Neural-network predictions for known or invented materials.

formula & space group & functional & average volume per atom [A^3/atom] \\
\hline
Pt10GeBi6 & P-31m & ML-r2SCAN meta-GGA & 21.2 \\